Predictions of a model fitted to DFT for known or invented materials

compound, symmetry, theory, predicted least direct gap [eV]
NaMgAlTe3, R3m, ML-r²SCAN+rVV10, 1.4
Ra2NiS2Te, No. 8, ML-hybrid DFT (HSE06), 1.8